Estimates, from a fitted model

For each compound: ML-estimated refractive index; ML-estimated Young's modulus [GPa]; ML-estimated band-gap energy [eV]; ML-estimated bulk modulus [GPa]
Na3PO4: 1.50 71 6.1 55
Na2CuCl4H4O2: 1.63 26.3 3.0 22.4
NH4Cl0.6Br0.4 (Pm-3m): 1.62 28.4 6.1 18.6
rubidium thallium fluoride Rb0.6Tl0.4F3: 1.53 21.3 3.7 16.5
Al2GeO5: 1.71 240 7.1 155
KAsH6O3F6: 1.37 22.7 6.1 16.9
Mn0.17Fe0.83GeN2: 2.65 205 1.9 170
Al4As3P: 2.89 110 2.1 78
aluminum scandium nitride Al0.5Sc0.5N: 2.45 281 3.7 177
KLaSi2Se2O12: 1.67 91 5.1 68
Zn3Cr3Cd6Hg2S20: 2.69 63 1.7 66
Sr15TiO17: 1.91 139 4.8 93
aluminum molybdenum oxide Al2Mo3O12: 1.80 79 4.0 38.0
SrZnSbF: 2.91 47.7 1.0 52
CsFe2CoF8: 1.53 68 3.4 56
AgIrO2: 2.96 109 1.7 169